Estimates for ideal, clean interfaces

Task: estimate the ML-predicted r²SCAN+rVV10 result for a ThOS (001)/Au2O3 (110) junction.
Answer: work of separation 2.5 J/m²

Task: estimate the ML-predicted r²SCAN+rVV10 result for Pm-3n Nb3Pt(100) on Pca21 ZrO2(100) (remark: this method failed a lab check: work of separation).
Answer: work of separation 2.84 J/m²

Q: What does ML-predicted r²SCAN+rVV10 give for a SrHg (110)/CuAu3 (111) junction?
A: The work of separation is 2.07 J/m².

Q: What does ML-predicted r²SCAN+rVV10 give for Pm-3m ZrRh3(111) on P6/mmm La10Si8O3(10-10)?
A: The work of separation is 3.31 J/m².